Calculated results with some random noise added

At the approximate HSE06 level, Ag atom at an interstitial site [+2] in HfZrO4 [Pc] (ordered ferroelectric, unpaired electrons: 1) shows a migration barrier (along [1 0 0]) of 1.6 eV.

According to approximate HSE06, a complex of Li at a site normally held by Ga and N substituting for O at nearest-neighbour separation in beta-Ga2O3 [C2/m] has a transition level above valence band (+3/+2) of 1.51 eV.

At the approximate HSE06 level, the Al_Mg-Ti_Mg complex in rock-salt MgO shows a fixed-charge binding energy for Al_Mg(+1) + Ti_Mg(0) + e⁻ → Al_Mg–Ti_Mg(0) of -0.02 eV.

At the approximate r2SCAN level, Br migration by the interstitial mechanism in ZnSe [F-43m] (zinc-blende, charge +1) shows a migration barrier (in all three dimensions) of 0.5 eV.

According to approximate HSE06, the 1NN complex of Si at a site normally held by Hf with P at a site normally held by Si in zircon-type HfSiO4 has a binding energy, neutral complex from neutral partners of 2.85 eV.

According to approximate HSE06, Ga on Si's site next to N on O's site in α-quartz SiO2 (remark: the host may rearrange around Ga_Si–N_O(+3); Ga_Si–N_O(+3) may not be converged) has a transition level above valence band (+3/+1) of 1.18 eV.

At the approximate HSE06 level, the N interstitial immediately neighbouring one B atom in place of a host Al atom in wurtzite AlN [P63mc] shows a thermodynamic +3/+2 level above the valence band of 0.36 eV.

At the approximate HSE06 level, the first-neighbour pair formed by one N atom in place of a host O atom and the O monovacancy in monoclinic ZrO2 shows a binding energy (attraction positive) for N_O(-1) + v_O(0) → N_O–v_O(-1) of -0.18 eV.

At the approximate HSE06 level, a vacancy left by a missing Zn atom next to a single Sn atom replacing In in crystalline InGaZnO4, with Ga and Zn ordered in rows (remark: the host may rearrange around Sn_In–v_Zn(+1); Sn_In–v_Zn can rearrange into a lower defect; the host may rearrange around v_Zn(+1); a lower state of v_Zn(+1) may be missing) shows a Fermi-level-dependent binding energy at the valence band's top of -0.79 eV.

At the approximate HSE06 level, the Al_Si–V_Si complex, q = 0 in silicon (unpaired electrons: 1) shows a hopping barrier for long-range diffusion (in all three dimensions) of 1.31 eV.

According to approximate HSE06, substitutional P on the Si site adjacent to the V_Si defect in β-Si3N4 (remark: the host may rearrange around P_Si–v_Si(0); P_Si–v_Si can rearrange into a lower defect; v_Si can rearrange into a lower defect) has a neutral complex dissociation energy of 4.8 eV.

At the approximate HSE06 level, an interstitial H atom paired with the Ge-on-Si substitution at nearest-neighbour distance in 4H-SiC shows a binding energy (positive if they attract) (between neutral defects) of -0.62 eV.

According to approximate HSE06, Al on Ga's site next to Sn on Ga's site in wurtzite GaN has a pair binding energy (Al_Ga(0) + Sn_Ga(+1) → Al_Ga–Sn_Ga(+1)) of 0.04 eV.

At the approximate HSE06 level, substitutional Si on the Ga sublattice next to a Zn atom occupying a Ga site in In0.5Ga0.5As, with In and Ga in alternate (001) planes (the real alloy is mostly random) shows a complex binding energy for total charge 0 of 0.59 eV.

At the approximate HSE06 level, a nearest-neighbor pair of a La atom occupying a Hf site and C substituting for O in ferroelectric orthorhombic HfO2 shows a binding energy, neutral complex from neutral partners of 3.54 eV.

According to approximate r2SCAN, the +1 state of K_int in zinc-blende CdTe has a long-range migration barrier (in all three dimensions) of 0.92 eV.